Output of a DFT surrogate for possibly hypothetical materials (not first-principles results).

## trigonal ZrSe2(0001) on top of tetragonal Zr3GeO8(001)
ML-r²SCAN+rVV10 with HSE06 band edges results
valence offset (film less substrate): 2.68 eV

## SnSe(010) [Cmcm] on top of tetragonal CaHI(001), lattice match 2
ML-r²SCAN+rVV10 with HSE06 band edges results
valence offset (film less substrate): 2.44 eV

## 6H SiC(10-10) on F-43m BeS(100)
ML-r²SCAN+rVV10 with HSE06 band edges results
valence offset (film less substrate): 0.58 eV

## P-3m1 SnSe2(0001) on P-421m BaS3(101)
ML-r²SCAN+rVV10 with HSE06 band edges results
valence offset (film less substrate): -0.56 eV

## tetragonal Bi2O2Se(101) on top of rhombohedral KNdS2(10-14)
ML-r²SCAN+rVV10 with HSE06 band edges results
remark: 4f levels left out
valence offset (film less substrate): 0.33 eV

## orthorhombic Ta3N5(110) on top of orthorhombic Ta3N5(001)
ML-r²SCAN+rVV10 with HSE06 band edges results
valence offset (film less substrate): -0.02 eV

## β-SiB3(010) on top of tetragonal CuGaSe2(110)
ML-r²SCAN+rVV10 with HSE06 band edges results
valence offset (film less substrate): -0.41 eV

## cubic BaS(100) on top of monoclinic Ag2SiS3(001)
ML-r²SCAN+rVV10 with HSE06 band edges results
valence offset (film less substrate): -0.03 eV

## antifluorite K2Te(110) on top of hexagonal CdSe(11-20), lattice match 4
ML-r²SCAN+rVV10 with HSE06 band edges results
valence offset (film less substrate): 0.04 eV

## monoclinic ZrSe3(001) on top of cubic Dy2O3(110)
ML-r²SCAN+rVV10 with HSE06 band edges results
remark: 4f levels left out
valence offset (film less substrate): 0.42 eV

## rock-salt LiH(100) on top of cubic Rb2SnCl6(111)
ML-r²SCAN+rVV10 with HSE06 band edges results
valence offset (film less substrate): 2.89 eV

## Pm-3m Mg3NF3(100) on I-42d ZnGeAs2(110)
ML-r²SCAN+rVV10 with HSE06 band edges results
valence offset (film less substrate): -2.32 eV